Formula, Space group, Theory, Bulk modulus [GPa]
LiMg6Ni4BiO14, Pbcm, ML-r2SCAN+U, 158
O6RuTi4, P4/mmm, ML-r2SCAN+U, 227